Estimated by a model fitted to DFT

surrogate r²SCAN+rVV10 predicts that P6/mmm TiB2(10-11) on P-31c Ti3O(0001) has a W_sep of 4.72 J/m2.

surrogate r²SCAN+rVV10 predicts that Pnma SrH2(011) on P63/mmc MnTe(10-10) has a W_sep of 1.05 J/m2.

surrogate r²SCAN+rVV10 predicts that Ta2N(10-10) [P-31m] with a Tl(10-10) [P63/mmc] overlayer has a W_sep of 1.89 J/m2.

surrogate r²SCAN+rVV10 predicts that Pt2Si(112) [I4/mmm] with a Pd4S(100) [P-421c] overlayer has a W_sep of 3.4 J/m2.

surrogate r²SCAN+rVV10 predicts that Ba2ZnBi2(010) [Ibam] with a Zn(0001) [P63/mmc] overlayer (remark: this method failed a lab check: work of separation) has a W_sep of 0.9 J/m2.

surrogate r²SCAN+rVV10 gives SrCuAs(10-12) [P63/mmc] with a ThRh3(110) [Pm-3m] overlayer (remark: this method failed a lab check: work of separation) a W_sep of 2.71 J/m2.

surrogate r²SCAN+rVV10 predicts that HfSiS(001) [P4/nmm] with a PdCu3(111) [Pm-3m] overlayer has a W_sep of 1.17 J/m2.

surrogate r²SCAN+rVV10 gives ZrSiO4(110) [I41/amd] with a ScSi(111) [Cmcm] overlayer (remark: this method failed a lab check: work of separation) a W_sep of 1.1 J/m2.